To the reader: each result here is what a machine-learned model estimates the named functional would give, not a calculation or measurement. Some random noise has been added.

The binding energy E_b (isolated defects minus complex) for neutral defects that ML-HSE06 assigns to a substitutional Cu atom adjacent to interstitial Ta (Cu(Ge)–Ta(i)) in α-germanium is 2.5 eV.
With exchange and correlation described by ML-HSE06, the E$_{bind}$ for neutral pair from neutral constituents (isolated defects minus complex) for a Co$_{i}$-H$_{i}$ pair in wurtzite GaN (P6$_3$mc) is 1.67 eV.
Q: What is the ML-r2SCAN solute segregation energy (energy with the dopant at its preferred interface site less that with it in the semiconductor) for Be on the Ge sublattice at the Ge(111) face beneath a layer of MoSi2 (MoSi2 type) (remark: an idealized interface)? A: about -0.60 eV.
The ML-HSE06 functional places the pairing energy for neutral defects (positive = bound) for a vanadium interstitial defect neighboring Li substituting for Cu in cuprite Cu<sub>2</sub>O at about 1.6 eV.
Applied to PbF2(111) (fluorite type) covered first with H at an areal density of 4.4 nm^-2 and then with Pd(001) (remark: this method failed a lab check: a work of adhesion's change between two substrates), ML-r²SCAN+rVV10 gives the relaxed work of separation (impurity left on the energetically preferred surface) as 0.9 J m⁻².
For the (Se_S + F_S) complex in molybdenite (moly disulfide) (P63/mmc, no. 194), the E_bind (> 0 is attractive) for neutral defects at the ML-HSE06 level of theory is 0.56 eV.
Turning to a substitutional Be atom at the La5Si3/SiGe(100) interface (remark: an idealized interface), the ML-r2SCAN interfacial dopant segregation energy amounts to -1.68 eV.
Here the binding energy (positive if they attract) (between neutral defects) for the vacancy-Cu pair (V_{O}–Cu_{Y}) in cubic Y₂O₃ (Ia-3) is given by ML-HSE06 as 6.41 eV.
Property: separation energy per unit area (after relaxation, impurity kept on the side that minimizes the energy); system: an overlayer of TiN(001) on N-terminated TaN(10-12) (tungsten carbide structure) with 1.4e15 N atoms per square centimetre at the buried interface (remark: this method has passed no lab check, and failed one on pairs that react); ML-r²SCAN+rVV10 value: 0.4 J m⁻².
The ML-r2SCAN data give the segregation energy (dopant energy at the best interface site minus that inside the semiconductor) for a single W interstitial at the buried interface of GdSi-covered Ge(100) (remark: an idealized interface) as about -4.8 eV.
In the ML-HSE06 description of a pair made of a tin-for-germanium substitution and a calcium-for-germanium substitution in zinc-blende SiGe (ordered alloy structure), the binding energy (positive if they attract) (between neutral defects) is 0.51 eV.
The ML-r2SCAN functional places the work of separation after relaxation for MoN(0001) (δ-MoN type) covered first with an amount of N equivalent to 2/3 ML and then with Sn(100) (remark: not checked against measurements) at 0.59 J m⁻².
Result for a hydrogen-for-silicon substitution adjacent to an antimony-for-germanium substitution in zinc-blende SiGe (F-43m, an ordered alloy), ML-HSE06 level, binding energy E<sub>b</sub> (neutral pair from neutral constituents, energy released on pairing): 2.07 eV.
Property: trap binding energy (last interstitial only, all species neutral, positive if trapped); system: an interstitial Au atom attached to the S2V cluster in Si-I; ML-HSE06 value: about 3.7 eV.
ML-r²SCAN+rVV10 predicts the film-substrate work of separation (including relaxation, with the impurity remaining on the surface where it is more stable) for the Os(0001)/C-terminated WC(0001) (tungsten carbide type) boundary decorated with 0.62 ML of P (remark: this method has passed no lab check, and failed one on pairs that react) to be 2.9 J m⁻².
Turning to an interface holding a sheet density of 9.4e14 N atoms per cm² between Pb(111) and B-terminated TaB2(0001) (aluminium diboride type) (remark: this method has passed no lab check, and failed one on pairs that react), the ML-r²SCAN+rVV10 relaxed separation work (lower of the values for leaving the impurity on the film or on the substrate) amounts to 0.6 J m⁻².
Modelling Se(Si)–Ca(Si) in Si-I with ML-HSE06, one finds that the pairing energy for neutral pair from neutral constituents (positive if bound) is about 3.1 eV.
